| compound | symmetry | method | result |
|---|---|---|---|
| Ca3ZnAgSn3 | P1 | ML-r²SCAN | plasma frequency 2.38 eV |
| BaAgGa2Sn | Imm2 | ML-r²SCAN | plasma frequency 4.20 eV |
| CsCl-type HoCd | - | ML-r²SCAN | plasma frequency 4.51 eV |
| tetragonal W$_{3}$Co$_{2}$ intermetallic | P4/mmm | ML-r²SCAN | plasma frequency 4.32 eV |
| triclinic La$_{2}$CrIn$_{9}$P$_{4}$Ir$_{6}$ | P1 | ML-r²SCAN | plasma frequency 1.90 eV |
| LaYCa | Imm2 | ML-r²SCAN | plasma frequency 1.96 eV |
| cubic NiPd$_{8}$Be$_{7}$ intermetallic | Pm$\bar{3}$m | ML-r²SCAN | plasma frequency 4.99 eV |
| tetragonal LaY$_{2}$Hf$_{3}$Sc$_{6}$Rh$_{12}$ | I4/mmm | ML-r²SCAN | plasma frequency 4.37 eV |
| Zr2MoC3 | I4/mmm | ML-r²SCAN | plasma frequency 4.61 eV |
| monoclinic CaAgTi$_{3}$ intermetallic | Cm | ML-r²SCAN | plasma frequency 1.77 eV |
| cubic copper manganese selenide CuMn$_{4}$Se$_{8}$ | F$\bar{4}$3m | ML-r²SCAN | ħω_p (r²SCAN) 2.41 eV |
| rhombohedral Cu$_{3}$Ni$_{2}$Ir$_{4}$Pt$_{6}$ intermetallic | R$\bar{3}$m | ML-r²SCAN | plasma frequency 5.21 eV |
| rhombohedral hafnium manganese tin selenide Hf$_{2}$Mn$_{4}$Sn$_{3}$Se$_{15}$ | R3m | ML-r²SCAN+rVV10 | plasma frequency 1.44 eV |
| cubic cobalt zirconium germanide Co$_{2}$ZrGe | Fm$\bar{3}$m | ML-r²SCAN | plasma frequency 3.18 eV |
| orthorhombic CrMnZn$_{2}$ intermetallic | Pmm2 | ML-r²SCAN | plasma frequency 3.82 eV |
| orthorhombic YMg$_{14}$Nb intermetallic | Amm2 | ML-r²SCAN | plasma frequency 3.40 eV |
| orthorhombic nickel rhodium silicide Ni$_{2}$RhSi$_{6}$ | Immm | ML-r²SCAN | plasma frequency 5.17 eV |
| rhombohedral Sc$_{4}$MgAgAl$_{2}$ intermetallic | R$\bar{3}$m | ML-r²SCAN | plasma frequency 2.81 eV |
| tetragonal Y$_{3}$ScAg$_{4}$ intermetallic | P4/mmm | ML-r²SCAN | plasma frequency 4.66 eV |
| orthorhombic Cr$_{3}$Re$_{2}$Si$_{3}$Mo | Pnma | ML-r²SCAN | plasma frequency 1.86 eV |
| cubic aluminum palladium silicide Al$_{2}$Pd$_{6}$Si | Fm$\bar{3}$m | ML-r²SCAN | plasma frequency 4.79 eV |
| rhombohedral CuHgSeS | R3m | ML-r²SCAN | plasma frequency 3.46 eV |
| tetragonal SrRh$_{2}$Sn$_{2}$ intermetallic | P4/nmm | ML-r²SCAN | plasma frequency 3.76 eV |
| trigonal Mg$_{6}$Pd$_{2}$Au intermetallic | P$\bar{3}$m1 | ML-r²SCAN | plasma frequency 6.78 eV |